ML estimates for materials that may not exist (not first-principles results):

We ran ML-r2SCAN+rVV10 on As3Mg3Y in R-3 and found that its conduction-band effective mass along c is 1.91 mₑ.

We ran ML-r2SCAN+rVV10 on As2Ge3 in Fdd2 and found that its conduction-band effective mass along c is 0.32 mₑ.

When Rb4Sr2Te4Se3O9 in R-3m is calculated with ML-DFT (r2SCAN), the conduction-band effective mass along c is 4.3 mₑ.

We ran ML-DFT (r2SCAN) on B6GeNa in Cmcm and found that its conduction-band effective mass along c is 0.48 mₑ.